Cu<sub>4</sub>W<sub>4</sub>As<sub>4</sub>SeS<sub>3</sub> (Cm, #8) / ML-HSE06 / ΔH<sub>f</sub> -0.3 eV per atom
Pb3Fe4O12 (P-1) / ML-r2SCAN+rVV10 / ΔH<sub>f</sub> -1.4 eV per atom